Estimated by a model fitted to DFT

ML-predicted r2SCAN+rVV10 predicts that Ta (110)/Pd2Si (11−21) (remark: this method has passed no lab check, and failed one on pairs that react) has a work of separation of 4.04 J/m2.

ML-predicted r2SCAN+rVV10 predicts that L12 ThRh3 (111) deposited on fcc Al (110) has a work of separation of 3.63 J/m2.